Rough figures, taken from calculations and perturbed at random

HfO2 (space group No. 29), Y-F pair (Y(Hf)–F(O)) | approximate HSE06 hybrid DFT | binding energy (positive means attraction) for (F(O)–Y(Hf))⁰ formed from F(O)¹⁺ + Y(Hf)¹⁻ 0.45 eV
diamond cubic Si (space group No. 227), H-Te pair (H(i)–Te(Si)) | approximate HSE06 hybrid DFT | binding energy (positive means attraction) for neutral pair from neutral constituents 1.54 eV
2H-WSe2, H-Cl pair (H(i)–Cl(Se)) | approximate HSE06 hybrid DFT | binding energy (positive means attraction) for (Cl(Se)–H(i))⁰ formed from Cl(Se)⁰ + H(i)⁰ 1.04 eV
sinoite (Si2N2O), vacancy-B pair (Va(N)–B(Si)) | approximate HSE06 hybrid DFT (remark: B_Si–v_N can rearrange into a lower defect; v_N can rearrange into a lower defect) | binding energy (positive means attraction) for (B(Si)–Va(N))⁰ formed from B(Si)¹⁻ + Va(N)¹⁺ 3.17 eV
alpha-quartz SiO2, H-C pair (H(i)–C(O)) | approximate HSE06 hybrid DFT | binding energy (positive means attraction) for neutral pair from neutral constituents 5.19 eV
zinc-blende InP (space group No. 216), vacancy-Sn pair (Va(In)–Sn(In)) | approximate HSE06 hybrid DFT (remark: Sn_In–v_In(0) can rearrange into a lower defect; Sn_In–v_In can rearrange into a lower defect; v_In can rearrange into a lower defect) | binding energy (positive means attraction) for (Sn(In)–Va(In))⁰ formed from Sn(In)¹⁺ + Va(In)¹⁻ 0.61 eV
HfSiO4 (space group No. 141), vacancy-La pair (Va(O)–La(Hf)) | approximate HSE06 hybrid DFT | binding energy (positive means attraction) for (La(Hf)–Va(O))¹⁻ formed from La(Hf)¹⁻ + Va(O)⁰ 0.35 eV
HfZrO4 (space group Pc), Ta on Hf's site next to Y on Zr's site, an ordered alloy | approximate HSE06 hybrid DFT | binding energy (positive means attraction) for (Ta(Hf)–Y(Zr))¹⁻ formed from Ta(Hf)⁰ + Y(Zr)¹⁻ 0.4 eV
theta-Al2O3 (space group No. 12), vacancy-Hf pair (Va(O)–Hf(Al)) | approximate HSE06 hybrid DFT | binding energy (positive means attraction) for (Hf(Al)–Va(O))¹⁺ formed from Hf(Al)¹⁺ + Va(O)⁰ 0.18 eV
cubic Y2O3, H-F pair (H(i)–F(O)) | approximate HSE06 hybrid DFT | binding energy (positive means attraction) for (F(O)–H(i))⁰ formed from F(O)¹⁺ + H(i)¹⁻ 0.67 eV
InGaZnO4 (space group No. 10), H-W pair (H(i)–W(In)), compositionally ordered alloy | approximate HSE06 hybrid DFT | binding energy (positive means attraction) for (W(In)–H(i))³⁺ formed from W(In)²⁺ + H(i)¹⁺ -0.39 eV
wurtzite AlN (space group No. 186), Zr-Ti pair (Zr(Al)–Ti(Al)) | approximate HSE06 hybrid DFT | binding energy (positive means attraction) for (Ti(Al)–Zr(Al))¹⁺ formed from Ti(Al)⁰ + Zr(Al)¹⁺ 0.15 eV